These calculated values have been blurred a little, so none is exact

When a single Zr atom replacing Al in the first coordination shell of a single C atom replacing O in α-Al2O3 is calculated with approximate HSE06 (remark: C_O–Zr_Al(-2) is lower with its parts further apart; C_O–Zr_Al(-2) has rearranged away from the named sites; the host may rearrange around C_O–Zr_Al(-2)), the depth of the -1/-2 level below the CBM is 0.57 eV.
We ran approximate r2SCAN on the Co_Ti-V_Ti pair in TiC (Fm-3m) (rock-salt) (remark: The search reached its limit of time before it had tried every likely hop, so a lower path is likelier than usual; The C atoms round a vacancy of Ti can bond to each other in many ways, of which a search meets only some) and found that its migration barrier (in all three dimensions) is 6.16 eV.
We ran approximate HSE06 on a tungsten atom occupying an indium site beside lithium at a zinc site in InGaZnO4 (P2/m) (an ordered alloy) and found that its binding energy (positive if they attract) (Li_Zn(-1) + W_In(+2) → Li_Zn–W_In(+1)) is 0.97 eV.
When substitutional B on the Be site in the first coordination shell of Li substituting for Be in wurtzite BeO is calculated with approximate HSE06, the 0/-2 level relative to the VBM is 7.52 eV.
When As on Ga's site in zinc-blende GaAs (F-43m) is calculated with approximate HSE06, the transition level for +2/+1 relative to the VBM is 0.98 eV.
When the F_O-N_O pair in baddeleyite-type HfO2 is calculated with approximate HSE06, the binding energy (positive if they attract) (F_O(0) + N_O(-1) → F_O–N_O(-1)) is 0.29 eV.
When migration of interstitial Au in SiGe (F-43m) (ordered zinc-blende, charge +1) is calculated with approximate r2SCAN, the long-range migration barrier (in all three dimensions) is 0.53 eV.
When C on N's site next to Zr on Al's site in wurtzite AlN is calculated with approximate HSE06, the stabilization energy of the pair in C_N(-1) + Zr_Al(0) → C_N–Zr_Al(-1) is 0.28 eV.
When an oxygen interstitial beside a sulfur atom occupying an oxygen site in α-quartz SiO2 is calculated with approximate HSE06 (remark: S_O–O_i(+2) has rearranged away from the named sites; the host may rearrange around S_O–O_i(+2)), the charge-conserving binding energy for S_O(+1) + O_i(+1) → S_O–O_i(+2) is 3.11 eV.
We ran approximate HSE06 on a nearest-neighbor pair of the scandium vacancy and magnesium replacing a scandium atom in cubic Sc2O3 (Ia-3) (remark: Mg_Sc–v_Sc(-4) may not be converged) and found that its binding energy (positive if they attract) (Mg_Sc(-1) + v_Sc(-3) → Mg_Sc–v_Sc(-4)) is -0.96 eV.
When P substituting for Si next to P replacing a Si atom in β-Si3N4 (P63/m) is calculated with approximate HSE06 (remark: P_Si–P_Si(-6) may not be converged; some electrons of P_Si–P_Si(-6) may be the host's own; some electrons of P_Si(-3) may be the host's own), the binding energy (positive if they attract) (Fermi level at the conduction band's bottom) is -1.99 eV.
We ran approximate HSE06 on Mg atom at an interstitial site [+2] in In2O3 (Ia-3) (bixbyite) and found that its long-range migration barrier (in all three dimensions) is 1.26 eV.
When Al on the Mg site next to N at an O site in rock-salt MgO is calculated with approximate HSE06, the binding energy (Fermi level at the conduction band's bottom) is 0.71 eV.
When Ga in place of one Sn atom beside F replacing an O atom in rutile SnO2 is calculated with approximate HSE06, the neutral binding energy is 2.63 eV.
We ran approximate r2SCAN on interstitial Au [+1] in zinc-blende ZnSe and found that its rate-limiting migration barrier (in all three dimensions) is 0.32 eV.
We ran approximate HSE06 on Ca at a Ga site paired with a Fe atom occupying a Ga site in wurtzite GaN (P63mc) and found that its binding energy for E_F pinned at the valence band's top is 0.47 eV.